1. SmRhPb (space group No. 62): ML-DFT (r2SCAN) electrical resistivity at 300 K 68 μΩ cm
2. DyMn<sub>2</sub> (space group No. 141): ML-DFT (r2SCAN) electrical resistivity at 300 K 100 μΩ cm
3. LiY2O3 (space group Cmmm): ML-DFT (r2SCAN) electrical resistivity at 300 K 30.7 μΩ cm
4. TiMn<sub>3</sub>Co<sub>3</sub>Ge<sub>6</sub> (space group No. 123): ML-PBEsol + SOC electrical resistivity at 300 K 55 μΩ cm
5. Cr<sub>2</sub>FeRh<sub>9</sub> (space group No. 123): ML-DFT (PBEsol) electrical resistivity at 300 K 16.0 μΩ cm
6. PrMn<sub>3</sub>Mo<sub>4</sub>Ru<sub>2</sub> (space group No. 111): ML-DFT (r2SCAN) electrical resistivity at 300 K 85 μΩ cm
7. CaPdIn<sub>5</sub> (space group No. 123): ML-PBEsol + SOC electrical resistivity at 300 K 14.1 μΩ cm
8. Ti<sub>2</sub>CN (space group No. 38): ML-DFT (r2SCAN) electrical resistivity at 300 K 17.3 μΩ cm
9. KCaTaWO<sub>6</sub> (space group No. 166): ML-DFT (r2SCAN) electrical resistivity at 300 K 27.6 μΩ cm
10. Tm2MnGa5Ir4Pb (space group P-6): ML-DFT (r2SCAN) electrical resistivity at 300 K 65 μΩ cm
11. Ni<sub>7</sub>B<sub>6</sub>Au<sub>7</sub> (space group No. 164): ML-DFT (r2SCAN) electrical resistivity at 300 K 16.7 μΩ cm
12. Na<sub>2</sub>IrN (space group No. 151): ML-DFT (r2SCAN) electrical resistivity at 300 K 8.6 μΩ cm
13. cobalt diarsenide (CoAs<sub>2</sub>) (space group No. 12): ML-PBEsol + SOC electrical resistivity at 300 K 39.2 μΩ cm
14. MoB<sub>2</sub>C<sub>2</sub> (space group No. 127): ML-DFT (r2SCAN) electrical resistivity at 300 K 19.5 μΩ cm
15. Zr4SnC2P (space group P-6m2): ML-DFT (r2SCAN) electrical resistivity at 300 K 22.3 μΩ cm
16. Sr<sub>3</sub>HfH<sub>4</sub>S<sub>2</sub> (space group No. 156): ML-DFT (r2SCAN) electrical resistivity at 300 K 50 μΩ cm
17. Ni3InC (space group Pm-3m): ML-DFT (r2SCAN) electrical resistivity at 300 K 33.9 μΩ cm
18. FeRh<sub>3</sub>Pt<sub>12</sub> (space group No. 123): ML-DFT (r2SCAN) electrical resistivity at 300 K 17.1 μΩ cm
19. Mn<sub>2</sub>Sb<sub>6</sub>P (space group No. 69): ML-DFT (PBEsol) electrical resistivity at 300 K 55 μΩ cm
20. La4In3 (space group R-3): ML-DFT (r2SCAN) electrical resistivity at 300 K 238 μΩ cm
21. Mg<sub>2</sub>Ga (space group No. 140): ML-PBEsol + SOC electrical resistivity at 300 K 11.9 μΩ cm
22. Sr<sub>2</sub>Pt<sub>5</sub>B<sub>4</sub> (space group No. 12): ML-DFT (r2SCAN) electrical resistivity at 300 K 55 μΩ cm
23. YPtIn (space group No. 189): ML-PBEsol + SOC electrical resistivity at 300 K 49 μΩ cm
24. Pt<sub>4</sub>La (space group No. 129): ML-DFT (r2SCAN) electrical resistivity at 300 K 32.5 μΩ cm